Estimates, from a fitted model

Note that the room-temperature ML-estimated band gap of Ge1 Hg1 S4 Sr1 is 3.24 eV.
Note that the room-temperature ML-estimated melting temperature of Nb1 Ni5 is 1565 kelvin.
Note that the room-temperature ML-estimated formation enthalpy of Fe2 Ir1 is -0.11 eV/atom.
Note that the room-temperature ML-estimated band gap of Ni1 S1 Sr1 Te1 is 0.78 eV.